Surrogate-model predictions

- Hf(0001) on Ti-ended Ti3AlC2(0001) (312 MAX structure): ML-predicted r2SCAN+rVV10 (remark: this method has passed no lab check, and failed one on pairs that react) ideal work of separation 4.07 J m⁻²
- ScSe(100) [Fm3̄m] grown on CuS(0001) [P6₃/mmc]: ML-predicted r2SCAN+rVV10 ideal work of separation 1.88 J m⁻²
- film of Tl(0001) on CoSi(110): ML-predicted r2SCAN+rVV10 (remark: this method has passed no lab check, and failed one on pairs that react) ideal work of separation 1.31 J m⁻²
- CdSe(112̄0) [P6₃mc] grown on ZrO₂(110) [Fm3̄m]: ML-predicted r2SCAN+rVV10 ideal work of separation 0.64 J m⁻²
- YGe₃(001) [Cmcm] grown on Pt₂Si(101) [I4/mmm]: ML-predicted r2SCAN+rVV10 ideal work of separation 2.68 J m⁻²
- BiTi₈O₇(010) [Cmmm] grown on PdTe(101̄0) [P6₃/mmc]: ML-predicted r2SCAN+rVV10 ideal work of separation 1.17 J m⁻²
- CaSnO₃(011̄2) [R3̄] grown on SrHfO₃(101) [Pnma]: ML-predicted r2SCAN+rVV10 ideal work of separation 2.39 J m⁻²
- Pnma Ir2Si(010) on F-43m GaP(100): ML-predicted r2SCAN+rVV10 (remark: this method failed a lab check: work of separation) ideal work of separation 2.93 J m⁻²
- ScAlN₂(010) [Pmc2₁] [wurtzite (10-10)] grown on K₂PtS₂(001) [Immm]: ML-predicted r2SCAN+rVV10 ideal work of separation 0.59 J m⁻²
- Pm-3m Ti3InN(100) on Im-3m Ir3Ge7(100): ML-predicted r2SCAN+rVV10 ideal work of separation 3.18 J m⁻²
- MoO₂(101̄) [P2₁/c] grown on YIr₂(110) [Fd3̄m]: ML-predicted r2SCAN+rVV10 ideal work of separation 2.59 J m⁻²
- Au(111) [Fm3̄m] grown on Ru₂Si(100) [Pnma]: ML-predicted r2SCAN+rVV10 ideal work of separation 3 J m⁻²
- film of Y(0001) on Mg-terminated KMgF₃(001): ML-predicted r2SCAN+rVV10 (remark: this method failed a lab check: a work of adhesion's change between two substrates) ideal work of separation 0.64 J m⁻²
- Pm-3m HfRu(110) on P63/mmc Ta3AlC2(0001): ML-predicted r2SCAN+rVV10 ideal work of separation 4.7 J m⁻²
- film of Ce(111) on β-gallia-type Al₂O₃(100): ML-predicted r2SCAN+rVV10 (remark: this method failed a lab check: a work of adhesion's change between two substrates) ideal work of separation 1.03 J m⁻²
- Ni₃Ge(100) [Pm3̄m] grown on ThOS(001) [P4/nmm]: ML-predicted r2SCAN+rVV10 (remark: this method failed a lab check: work of separation) ideal work of separation 2.43 J m⁻²
- YPt₃(100) [Pm3̄m] grown on HoRh(110) [Pm3̄m]: ML-predicted r2SCAN+rVV10 ideal work of separation 3.81 J m⁻²
- CrB₄(101) [Pnnm] grown on TiSi₂(010) [Cmcm]: ML-predicted r2SCAN+rVV10 ideal work of separation 3.33 J m⁻²
- Co₂MnAl(111) [Fm3̄m] grown on Ag(111) [Fm3̄m]: ML-predicted r2SCAN+rVV10 ideal work of separation 2.87 J m⁻²
- film of Rh(111) on MoSi-terminated Mo₃Si(001): ML-predicted r2SCAN+rVV10 (remark: this method has passed no lab check, and failed one on pairs that react) ideal work of separation 4.86 J m⁻²
- P63/mmc RhTe(10-11) on I4/mmm In(101): ML-predicted r2SCAN+rVV10 ideal work of separation 2.06 J m⁻²
- Co(0001) [P6₃/mmc] grown on CaPdF₆(101̄1) [R3̄]: ML-predicted r2SCAN+rVV10 (remark: this method failed a lab check: work of separation) ideal work of separation 2.47 J m⁻²
- Pm-3m Cu3Au(100) on Cmme Pb2OClF(010): ML-predicted r2SCAN+rVV10 (remark: this method failed a lab check: work of separation) ideal work of separation 0.65 J m⁻²
- LaPb₃(100) [Pm3̄m] grown on Sr₃SiO(010) [Pnma]: ML-predicted r2SCAN+rVV10 (remark: this method failed a lab check: work of separation) ideal work of separation 1.18 J m⁻²